Estimates from a network trained on simulations

Calculations on SmBi3B8S18 (space group P4/mbm) (at 300 K) with ML-r2SCAN+rVV10 yield an isotopically pure lattice thermal conductivity of 1.41 W/(m K).

Calculations on Rb2Pb2Te3 (space group #15) (temperature: 300) with ML-r2SCAN+rVV10 yield a mean lattice thermal conductivity with one isotope of each element at 300 K by the Boltzmann equation in r2SCAN of 0.39 W/(m K).

Calculations on RbNbO2(IO3)2 (space group P-1) (at 300 K) with ML-r²SCAN yield an isotopically pure lattice thermal conductivity of 1.06 W/(m K).

Calculations on BaNa6Li6ZnO8 (space group C2/c) with ML-r²SCAN yield a mean lattice thermal conductivity with one isotope of each element at 300 K by the Boltzmann equation in r2SCAN of 1.79 W/(m K).

Calculations on SrCaZnSb2 (space group Cmc21) (at 300 K) with ML-r2SCAN+rVV10 yield an isotopically pure lattice thermal conductivity of 1.77 W/(m K).

Calculations on Ni2OSe (space group P-1) with ML-r²SCAN yield a mean lattice thermal conductivity with one isotope of each element at 300 K by the Boltzmann equation in r2SCAN of 3.06 W/(m K).

With ML-r²SCAN, we obtain for Tl4Zr2Si3O12 (space group R-3c) (at 300 K) an isotopically pure lattice thermal conductivity of 0.98 W/(m K).

Calculations on Mn9Ga8S20 (space group #156) (at 300 K) with ML-r2SCAN+rVV10 yield an isotopically pure lattice thermal conductivity of 6.7 W/(m K).

With ML-r2SCAN+rVV10, we obtain for ordered AlSb0.25As0.75 (space group #215) (at 300 K) an isotopically pure lattice thermal conductivity of 55 W/(m K).

With ML-r²SCAN, we obtain for Ba9Ca3Be3Bi8N6 (space group #14) a mean lattice thermal conductivity with one isotope of each element at 300 K by the Boltzmann equation in r2SCAN of 1.03 W/(m K).

With ML-r²SCAN, we obtain for MgZn4CdHg10S16 (space group P-42m) a mean lattice thermal conductivity with one isotope of each element at 300 K by the Boltzmann equation in r2SCAN of 0.62 W/(m K).

With ML-r2SCAN+rVV10, we obtain for ScPdAs (space group #216) a mean lattice thermal conductivity with one isotope of each element at 300 K by the Boltzmann equation in r2SCAN of 11.9 W/(m K).

Calculations on Ni(BF4)F (space group #9) (at 300 K) with ML-r2SCAN+U yield an isotopically pure lattice thermal conductivity of 2.17 W/(m K).

Calculations on Ba5TeS4 (space group P-421m) with ML-r2SCAN+rVV10 yield a mean lattice thermal conductivity with one isotope of each element at 300 K by the Boltzmann equation in r2SCAN of 2.78 W/(m K).

With ML-r²SCAN, we obtain for Lu3AlO6 (space group Cmc21) (at 300 K) an isotopically pure lattice thermal conductivity of 5.3 W/(m K).

With ML-r2SCAN+rVV10, we obtain for Ba2PtSe (space group #123) (temperature: 300) a mean lattice thermal conductivity with one isotope of each element at 300 K by the Boltzmann equation in r2SCAN of 2.39 W/(m K).